Machine-learning estimates, not calculations

ML-DFT-HSE06 predicts that vacancy-assisted diffusion of substitutional S on F sites in YF₃ (space group Pnma, orthorhombic) (orthorhombic, q = 0) has a migration barrier of 1.15 eV.

estimated DFT-HSE06 gives Li on Si's site next to Sn on Si's site in diamond cubic Si (space group Fd-3m) an association energy (positive means attraction) for n-type limit, EF = Ec of 0.6 eV.

ML-predicted DFT-HSE06 gives a complex of a F atom occupying an As lattice site and a C atom occupying an As lattice site in B3 AlAs an association energy (positive means attraction) for n-type limit, EF = Ec of -0.26 eV.

ML-DFT-HSE06 gives a complex of a Zr atom occupying a Hf lattice site and a Fe atom occupying a Hf lattice site in ferroelectric orthorhombic HfO₂ an association energy (positive means attraction) for neutral pair from neutral constituents of 0.03 eV.

ML-estimated DFT-HSE06 predicts that a complex of an In atom occupying a Ge lattice site and a C atom occupying a Ge lattice site in zinc-blende Si₀.₅Ge₀.₅ (chemically ordered alloy) has an association energy (positive means attraction) for (C_{Ge}-In_{Ge})⁻ from C_{Ge}⁰ + In_{Ge}⁻ of 0.28 eV.

ML-DFT-HSE06 gives Fe migration by the vacancy mechanism in MgO (space group Fm-3m) (rock-salt, on Mg's site, paired with a vacancy of Mg, charge +1) a migration barrier of 2.72 eV.

ML-predicted DFT-HSE06 gives a complex of a Mg atom occupying an Al lattice site and an Ag atom occupying an Al lattice site in α-Al₂O₃ (space group R-3c, rhombohedral) (remark: shallow levels aren't counted) a charge-state transition level (−/2−) referenced to the VBM of 1.76 eV.

estimated DFT-HSE06 predicts that a complex of a Sn atom occupying a Si lattice site and a Se atom occupying a N lattice site in beta-Si₃N₄ has an association energy (positive means attraction) for EF = Ev + Eg/2 of -0.12 eV.

ML-estimated DFT-HSE06 gives a complex of a Ca atom occupying a Sr lattice site and a C atom occupying an O lattice site in antiferrodistortive SrTiO₃ (remark: shallow levels aren't counted) a charge-state transition level (0/−) referenced to the VBM of 2.74 eV.

ML-DFT-HSE06 gives a complex of a Sn atom occupying an Al lattice site and a Mg atom occupying an Al lattice site in wurtzite AlN an association energy (positive means attraction) for (Mg_{Al}-Sn_{Al})⁰ from Mg_{Al}⁻ + Sn_{Al}⁺ of 0.56 eV.

surrogate DFT-HSE06 predicts that a complex of a Zn atom occupying a Ga lattice site and a La atom occupying a Ga lattice site in wurtzite GaN has an association energy (positive means attraction) for (La_{Ga}-Zn_{Ga})⁻ from La_{Ga}⁰ + Zn_{Ga}⁻ of 0.1 eV.

estimated DFT-HSE06 predicts that a complex of an Y atom occupying a Mo lattice site and a W atom occupying a Mo lattice site in 2H-MoS₂ has an association energy (positive means attraction) for (W_{Mo}-Y_{Mo})⁻ from W_{Mo}⁰ + Y_{Mo}⁻ of -0.04 eV.

estimated DFT-HSE06 gives a complex of antisite Si on the O sublattice and a Hf atom occupying a Si lattice site in quartz (SiO₂) (space group P3₂21, trigonal) an association energy (positive means attraction) for (Hf_{Si}-Si_{O})⁴⁺ from Hf_{Si}⁰ + Si_{O}³⁺ + h⁺ of 3.54 eV.

surrogate DFT-HSE06 predicts that a complex of interstitial C and a Si atom occupying a Sn lattice site in rutile SnO₂ has an association energy (positive means attraction) for neutral pair from neutral constituents of 1.44 eV.

ML-estimated DFT-r2SCAN predicts that Ge migration by the interstitial mechanism in GaP (space group F-43m) (zinc-blende, charge +4) has a migration barrier of 1.87 eV.

estimated DFT-HSE06 gives Ta migration by the interstitial mechanism in BeO (space group P63mc) (wurtzite, charge 0) a migration barrier of 1.73 eV.

ML-estimated DFT-HSE06 predicts that a complex of a Te atom occupying an O lattice site and a B atom occupying a Ga lattice site in β-Ga₂O₃ has an association energy (positive means attraction) for (B_{Ga}-Te_{O})⁴⁺ from B_{Ga}⁰ + Te_{O}⁴⁺ of 1.75 eV.

ML-estimated DFT-HSE06 gives a complex of Mg at a substitutional site and Cl at a substitutional site in cubic diamond (C) an association energy (positive means attraction) for (Cl_{C}-Mg_{C})⁺ from Cl_{C}²⁺ + Mg_{C}⁻ of 5.82 eV.

surrogate DFT-HSE06 gives Cu on Zr's site next to interstitial Na in monoclinic ZrO2 (space group P21/c) an association energy (positive means attraction) for (Cu_{Zr}-Naᵢ)⁰ from Cu_{Zr}⁻ + Naᵢ⁺ of 1.07 eV.

ML-predicted DFT-HSE06 gives vacancy-assisted diffusion of substitutional Zr on Y sites in YOF (space group R-3m, rhombohedral) (rhombohedral, q = -2) a migration barrier of 3.29 eV.

ML-DFT-HSE06 predicts that Ga on Te's site next to N on Te's site in zinc-blende CdTe (space group F-43m) (remark: shallow levels aren't counted) has a charge-state transition level (−/2−) referenced to the VBM of 0.82 eV.

ML-predicted DFT-r2SCAN gives vacancy-assisted diffusion of substitutional F on As sites in GaAs (space group F-43m, cubic) (zinc-blende, q = +1) a migration barrier of 2.53 eV.

ML-predicted DFT-r2SCAN gives Sc diffusing interstitially in HfSiO₄ (space group I4₁/amd, tetragonal) (zircon-type, q = +3) a migration barrier of 0.75 eV.

ML-predicted DFT-HSE06 predicts that a complex of interstitial Ni and a W atom occupying a B lattice site in BN (space group F-43m, cubic) has an association energy (positive means attraction) for (W_{B}-Niᵢ)²⁺ from W_{B}⁺ + Niᵢ⁺ of 0.45 eV.